Estimates, from a fitted model

# ML-estimated Debye temperature θ_D [K]; ML-estimated incompressibility [gigapascals]; ML-estimated hardness [GPa]
TaNiSi 412, 220, 11
P4/nmm RbCoAs 184, 25, 2.9
Ir4Ga3Te 239, 170, 6.0
BaTaSi$_3$ 360, 90, 8
Ag6Co6C 289, 140, 2.9
LuLa6Sn6 214, 58, 2.6
LuNiIn$_4$ 225, 77, 3.0
Sr$_{0.96}$Ni$_{0.04}$IrO$_3$ 327, 180, 9
LaSrNiO3.94S0.06 401, 120, 6.7
Ba$_{0.9}$Sr$_{0.1}$Pb$_3$ 130, 34, 1.0
Ti3Al0.29Ga0.71 444, 110, 6.9
cubic Ba$_{17}$Te$_{15}$ (Pm$\bar{3}$m, cubic) 169, 32, 1.0
CsLu$_7$O$_{11}$ 352, 130, 11
YSi$_2$Au$_2$ 282, 120, 4.0
FeAgAs 240, 90, 2.0
Hf$_3$Sb 184, 120, 5.3
cubic I$_{0.83}$Hf$_{0.17}$ (Im$\bar{3}$m, cubic) 104, 11, 0.76
EuNa2 135, 9, 0.27
LaPdSi$_2$ 370, 110, 5.6
Nd$_2$Ir$_2$S$_7$ 313, 110, 5.5
NbSi$_2$Ir$_2$ 297, 240, 11
KV$_4$S$_8$ 272, 37, 3.2
MgCd$_4$O$_5$ 387, 150, 4.9
TaSe$_5$ 161, 27, 1.6